Crystal  Space group  Theory  Static dielectric constant
boron monosulfide  P-6m2  ML-r2SCAN and r2SCAN+rVV10  6.10
Ba4Mg2Ge3S12  P1  ML-r2SCAN0  10.2
Sr3CaO4  Cmmm  ML-r2SCAN and r2SCAN+rVV10  17.6
YBi2O4I  P4/mmm  ML-r²SCAN  25.3